Machine-learning estimates, not calculations

## Mg(0001) on TiO2(001) (brookite structure)
ML-predicted r2SCAN+rVV10 results
remark: this method failed a lab check: a work of adhesion's change between two substrates
interfacial work of separation: 1.39 J m-2

## FePd(001)/Nb4O5(100)
ML-predicted r2SCAN+rVV10 results
interfacial work of separation: 3.92 J m-2

## HfW2(110)/InSb(110)
ML-predicted r2SCAN+rVV10 results
remark: this method failed a lab check: work of separation
interfacial work of separation: 2.8 J m-2

## NbB(001)/Pt2Ge3(100)
ML-predicted r2SCAN+rVV10 results
interfacial work of separation: 3.36 J m-2

## rhombohedral LaAlO3(11-20)/Sr2SnS4(100)
ML-predicted r2SCAN+rVV10 results
interfacial work of separation: 0.57 J m-2

## PbS(111)/CaSe(100)
ML-predicted r2SCAN+rVV10 results
interfacial work of separation: 0.3 J m-2

## Ge2As2Te5(0001)/BeS(111)A
ML-predicted r2SCAN+rVV10 results
interfacial work of separation: 0.33 J m-2

## Cmcm YGe3(010) on R-3m Sr2NI(11-20)
ML-predicted r2SCAN+rVV10 results
remark: this method failed a lab check: work of separation
interfacial work of separation: 1.06 J m-2

## Nb5Si3(110)/monoclinic MoO2(10-1)
ML-predicted r2SCAN+rVV10 results
interfacial work of separation: 3.14 J m-2

## MoO3(100)/BeSe(110)
ML-predicted r2SCAN+rVV10 results
interfacial work of separation: 0.56 J m-2

## HoHg(110)/4H SiC(10-10)
ML-predicted r2SCAN+rVV10 results
remark: this method failed a lab check: work of separation
interfacial work of separation: 2.99 J m-2

## ZnSe(110)/ZnSiAs2(101)
ML-predicted r2SCAN+rVV10 results
interfacial work of separation: 0.61 J m-2

## HfRu(100)/Cu3Sn(100)
ML-predicted r2SCAN+rVV10 results
interfacial work of separation: 3.38 J m-2

## Pm-3m HoTl(111) on Pm-3m MgPd(110)
ML-predicted r2SCAN+rVV10 results
interfacial work of separation: 2.02 J m-2

## Li(110) on Co-ended CoSi(111) (FeSi structure)
ML-predicted r2SCAN+rVV10 results
remark: this method has passed no lab check, and failed one on pairs that react
interfacial work of separation: 2.34 J m-2

## YB6(110)/BeS(110)
ML-predicted r2SCAN+rVV10 results
remark: this method failed a lab check: work of separation
interfacial work of separation: 0.8 J m-2